Formula & Space group & Functional & E_form [eV per atom] \\
\hline
CoCu5 & P4/mmm & ML-r²SCAN & 0.06 \\
BaMg3Au & #11 & ML-r²SCAN & -0.32 \\
Ba5Mn2 & #15 & ML-r²SCAN & 0.17 \\
Rb2In4O7 & #162 & ML-r²SCAN & -1.78 \\